A fitted model's guesses for possibly hypothetical materials:

ML-r2SCAN+rVV10 with HSE06 band edges run on GaAlSb2 (R3m), Mn on Ga's site, in the growth that favours it most (remark: further charges may be stable) finished: defect formation enthalpy with the Fermi energy at midgap = 0.6 eV
an ML model of the study of adsorption in HSE06+D4 (starting from r2SCAN's structures) run on Rh2Sn5(0001) surface (P-3m1, no. 164) finished: adsorption energy of hydrogen from HSE06 with the D4 dispersion correction = 0.1 eV
ML-r2SCAN+rVV10 run on orthorhombic K2Se3(110) on top of cubic NaCl(110) (remark: this method failed a lab check) finished: interface separation energy = 0.3 J/m²
ML-DFT (r2SCAN) run on ScNi12Sn3 (P4/mmm, no. 123) finished: predicted bandgap energy = 0.0 eV
an ML model of a dielectric-dependent hybrid+SOC run on Sr0.5Pb0.5Sn0.75Ti0.25O3/CaSnO3 heterojunction, strained to Ba0.5Pb0.5TiO3 (001) (remark: this method failed a lab check) finished: CBO (CaSnO3 − Sr0.5Pb0.5Sn0.75Ti0.25O3) = -0.4 eV
ML-r2SCAN+rVV10 run on orthorhombic Na2PtO2(001) on top of hexagonal MoSe2(0001), coincidence cell 2 (remark: this method failed a lab check) finished: interface separation energy = 0.5 J/m²
ML-hybrid DFT (HSE06) run on La2MgMoO6 (P-1) finished: clamped-ion dielectric permittivity ε(∞) = 4.6
ML-hybrid DFT (HSE06) run on AgMg2AlTe4 (I-42m), V on Mg's site (remark: further charges may be stable) finished: E(+/0) - E_VBM = 0.7 eV
ML-HSE06+SOC run on CdTe/Cd0.9375Mg0.0625Te on MgTe(001) (remark: this method failed a lab check) finished: CBO (Cd0.9375Mg0.0625Te − CdTe) = 0.0 eV
ML-r2SCAN+rVV10 run on Li3VSe4 (Pmn2_1, no. 31) finished: formation energy from the elements = -1.1 eV atom⁻¹
ML-r2SCAN, quasi-harmonic to first order run on Mg6Cu16Si7 (Fm-3m, no. 225) finished: r²SCAN orientation-averaged coefficient of linear thermal expansion at 300 K = 16 ×10⁻⁶ K⁻¹
ML-DFT (r2SCAN) run on crystalline ScZrC2/a-HfO2 interface, interfacial oxygen 2 nm⁻² (remark: a learned potential made the glass) finished: rigid work of separation = 4.0 J/m²
ML-r2SCAN+rVV10 run on cubic Pt(100) on top of rhombohedral Pt2Te3(0001) (remark: this method failed a lab check) finished: interface separation energy = 2.0 J/m²
ML-r2SCAN+rVV10 run on CsRu4GaAl2Si(001) surface (P4/nmm, no. 129) finished: vacuum work function = 1.8 eV
ML-DFT (r2SCAN) run on Zr6ZnIn(113) surface (P4/mmm, no. 123) finished: E_surf = 1.8 J/m²
ML-DFT (r2SCAN) run on gallium(III) antimonide(201) surface (C2/m, no. 12) finished: E_surf = 0.4 J/m²